Q: What does ML-r²SCAN give for the (101) face of tetragonal IrFeTi2Sb2 (space group I-42d, no. 122)?
A: The electron work function is 4.1 eV.

Task: estimate the ML-r²SCAN result for the (011) surface of Zn3In2Tc4N5 (space group P2/c).
Answer: electron work function 4.4 eV

Q: What does ML-r²SCAN give for the (10-14) face of rhombohedral Sn12Ga3InSc9La4 (space group R-3m, no. 166)?
A: The electron work function is 3.7 eV.

Task: estimate the ML-r²SCAN+rVV10 result for the (112) face of orthorhombic CoCeCsS3 (space group Cmcm, no. 63).
Answer: electron work function 3.6 eV

Task: estimate the ML-r²SCAN result for the (001) surface of ZrNiCo (space group Pnma).
Answer: electron work function 4.1 eV

Task: estimate the ML-r²SCAN result for the (310) face of cubic Ti3Si (space group Pm-3n, no. 223).
Answer: electron work function 3.8 eV

Q: What does ML-r²SCAN give for the (10-12) face of trigonal Zr3HHf2O (space group P-3m1, no. 164)?
A: The electron work function is 3.6 eV.

Task: estimate the ML-r²SCAN result for the (111) surface of HfMo2 (space group Fd-3m).
Answer: electron work function 3.2 eV

Task: estimate the ML-r²SCAN result for the (332) face of tetragonal RhSi2 (space group I4/mcm, no. 140).
Answer: electron work function 4.8 eV

Q: What does ML-r²SCAN give for the (110) face of orthorhombic RuFeMn6 (space group Cmmm, no. 65)?
A: The electron work function is 3.9 eV.

Q: What does ML-GGA-PBEsol give for the (115) surface of Cu15CdPt4 (space group P4/mmm)?
A: The electron work function is 5.0 eV.

Task: estimate the ML-r²SCAN result for the (001) face of tetragonal Al2Cu2Y (space group I4/mmm, no. 139).
Answer: electron work function 3.0 eV